Estimates, from a fitted model

For each compound: ML-estimated thermal conductivity [W/(cm K)]; ML-estimated highest phonon frequency [cm⁻¹]; ML-estimated T_m [K]; ML-estimated bulk modulus [gigapascals]; ML-estimated enthalpy of formation from the elements [eV/atom]
Ba$_4$Sn$_{2.25}$Hf$_{0.75}$O$_{10}$ 0.0222 723 2000 130 -2.9
Zr$_2$Bi$_3$Cl$_{17}$ 0.0064 371 590 14 -1.5
Co$_3$Cu$_4$O$_{10}$Cl$_2$ (C2/m, No. 12) 0.0298 866 1000 74 -0.8
KLa(MoO4)2 0.0263 906 1400 65 -2.6
Ba8Zn4SeS11 0.0102 332 1600 48 -2.0
LiCd$_2$Bi$_2$ 0.132 177 600 38 -0.20
LaYSb 0.052 164 2100 61 -1.0
Ba$_2$YGaS$_5$ 0.0108 408 1600 50 -2.0
CGe 5.4 772 2000 200 0.12
TiFe$_{0.05}$Co$_{0.95}$O$_3$ 0.0380 700 1800 180 -2.5
Ag$_3$SeBr$_{0.7}$F$_{0.3}$ 0.00262 246 890 48 -0.32
Na$_8$PtO$_6$ (R-3, No. 148) 0.0266 552 1200 61 -1.5
BeCr$_{0.02}$Al$_{1.98}$O$_4$ (Pnma, No. 62) 0.285 906 2200 240 -3.4
La$_2$ZnS$_4$ 0.0138 352 1700 64 -2.0
Ba$_5$Ga$_6$O$_{14}$ 0.0302 769 1900 80 -2.7
Nb$_2$PtS$_6$ 0.142 422 1500 52 -0.9
Mo$_3$N$_2$O$_{12}$ 0.0214 1418 640 32 -1.3
ScGaO$_3$ 0.115 702 2200 200 -3.1
LiY$_{0.84}$Lu$_{0.16}$F$_4$ 0.0464 484 1100 80 -4.1
SiMo2 0.196 455 2400 250 -0.37
Cr2Cu0.74Ag0.26Te4 (Fd-3m) 0.0287 242 1200 60 -0.35
Tm$_2$Au$_{12}$As$_7$ (P-6, No. 174) 0.074 203 1100 100 -0.28
Sb2RuTb6 0.0265 172 1700 66 -0.77
Ba4TmB3O10 0.0159 1315 1800 77 -3.2